Machine-learning estimates, not calculations

Task: estimate the ML-predicted HSE06 result for the (Oᵢ + B_Hf) complex in HfO₂ (Pca2₁, No. 29).
Answer: pairing energy ((B_Hf–Oᵢ)′′′ formed from B_Hf′ + Oᵢ′′, energy cost of separating the pair) 0.6 eV

Q: What does ML-estimated HSE06 give for a vacancy of C next to interstitial Na in C (Fd-3m)?
A: The pairing energy (neutral defects, energy cost of separating the pair) is 7.33 eV.

Task: estimate the ML-HSE06 result for the (Hᵢ + La_Mg) complex in MgO.
Answer: pairing energy ((La_Mg–Hᵢ)× formed from La_Mg• + Hᵢ′, energy cost of separating the pair) 0.92 eV

Q: What does ML-predicted HSE06 give for the (Zn_Zr + N_O) complex in monoclinic ZrO₂ (P2₁/c, No. 14)?
A: The pairing energy ((N_O–Zn_Zr)′′′ formed from N_O′ + Zn_Zr′′, energy cost of separating the pair) is -0.44 eV.

Task: estimate the estimated HSE06 result for Br on As's site next to O on As's site in zinc-blende GaAs.
Answer: pairing energy ((Br_As–O_As)• formed from Br_As•• + O_As′, energy cost of separating the pair) 1.19 eV

Task: estimate the ML-predicted HSE06 result for Cd on C's site next to a vacancy of Si in 4H-SiC (P63mc).
Answer: pairing energy ((Cd_C–V_Si)• formed from Cd_C• + V_Si×, energy cost of separating the pair) 5.06 eV

Q: What does ML-estimated HSE06 give for the (Lu_Zr + La_Si) complex in ZrSiO₄ (I4₁/amd, No. 141)?
A: The pairing energy (neutral defects, energy cost of separating the pair) is 1.18 eV.

Q: What does surrogate HSE06 give for the (V_F + As_Ca) complex in alpha-CaF₂?
A: The pairing energy ((As_Ca–V_F)•• formed from As_Ca• + V_F•, energy cost of separating the pair) is 0.01 eV.

Q: What does ML-predicted HSE06 give for the (Mnᵢ + Sr_Zn) complex in ZnO?
A: The pairing energy ((Sr_Zn–Mnᵢ)× formed from Sr_Zn× + Mnᵢ×, energy cost of separating the pair) is 0.06 eV.

Q: What does estimated HSE06 give for Sb on Ti's site next to interstitial Cu in anatase TiO2 (I41/amd)?
A: The pairing energy (neutral defects, energy cost of separating the pair) is -0.08 eV.

Q: What does ML-HSE06 give for the (Crᵢ + N_Si) complex in Si?
A: The pairing energy ((N_Si–Crᵢ)• formed from N_Si× + Crᵢ•, energy cost of separating the pair) is 1.19 eV.

Task: estimate the estimated HSE06 result for Ca on Cu's site next to O on Cu's site in Cu2O (Pn-3m).
Answer: pairing energy (EF = Ev + Eg/2, energy cost of separating the pair) 1.36 eV